Estimated by a model fitted to DFT

According to ML-predicted HSE06, S on the O sublattice and interstitial Na side by side in monoclinic HfO2 (remark: shallow levels aren't counted) has a +5/+3 transition level relative to the CBM (downward) of 4.4 eV. According to ML-predicted HSE06, K on In's site next to interstitial C in cubic InP (F-43m) (remark: shallow levels aren't counted) has a depth of the +1/0 level below the CBM of 1.11 eV. At the surrogate HSE06 level, an interstitial F atom immediately neighbouring interstitial Ni in diamond cubic Si (Fd-3m) (remark: shallow levels aren't counted) shows a ε(+1/-1) measured down from the conduction band edge of 0.41 eV. According to surrogate HSE06, the Sr_La substitutional defect paired with Te at a site normally held by O at nearest-neighbour distance in hexagonal La2O3 (remark: shallow levels aren't counted) has a transition level below conduction band (+1/-1) of 3.23 eV. According to ML-HSE06, P on Ga's site next to interstitial Co in β-Ga2O3 (C2/m) (remark: shallow levels aren't counted) has a distance of the +3/+1 level below the conduction band of 1.13 eV. According to ML-HSE06, the nearest-neighbour pair of a vacancy on the Ge sublattice and a single Sn atom replacing Ge in α-quartz GeO2 (remark: shallow levels aren't counted) has a +1/0 thermodynamic level below the CBM of 4.51 eV. At the estimated HSE06 level, a nearest-neighbor pair of Y replacing an In atom and La on the In site in bixbyite In2O3 (remark: shallow levels aren't counted) shows a +1/0 transition level relative to the CBM (downward) of 2.19 eV. At the estimated HSE06 level, an extra, interstitial Be atom beside Be replacing a Hf atom in HfZrO4 (Pc) (an ordered alloy) (remark: shallow levels aren't counted) shows a E_C − ε(0/-2) of 0.57 eV. According to estimated HSE06, a boron atom occupying a gallium site beside a B_Ga substitution in wurtzite GaN (remark: shallow levels aren't counted) has a charge transition level (+1/0) below the conduction band minimum of 2.6 eV. According to ML-HSE06, an interstitial Co atom immediately neighbouring Ge at a site normally held by Zn in InGaZnO4 (P2/m) (an ordered alloy) (remark: shallow levels aren't counted) has a transition level below conduction band (+4/+3) of 1.75 eV. At the ML-predicted HSE06 level, lithium in place of one aluminum atom paired with a Sn_Al substitution in α-Al2O3 (remark: shallow levels aren't counted) shows a E_C − ε(-1/-3) of 1.4 eV. At the ML-predicted HSE06 level, the 1NN complex of N at a site normally held by O with the Na_Zr substitutional defect in monoclinic ZrO2 (P21/c) (remark: shallow levels aren't counted) shows a transition level below conduction band (+3/+2) of 4.12 eV. According to ML-estimated HSE06, the Cu_Ga-Na_Ga pair in zinc-blende GaP (F-43m) (remark: shallow levels aren't counted) has a -2/-3 thermodynamic level below the CBM of 1.19 eV. At the estimated HSE06 level, B on Zr's site next to Cl on O's site in zircon (ZrSiO4) (remark: shallow levels aren't counted) shows a +1/0 thermodynamic level below the CBM of 5.72 eV. At the surrogate HSE06 level, a nearest-neighbor pair of Si substituting for B and an I atom occupying a N site in bulk hexagonal BN (remark: shallow levels aren't counted) shows a distance of the +3/+1 level below the conduction band of 4.36 eV. According to surrogate HSE06, the F_C substitutional defect and the Al_Si substitutional defect side by side in 4H-SiC (P63mc) (remark: shallow levels aren't counted) has a transition level below conduction band (+2/0) of 1.58 eV.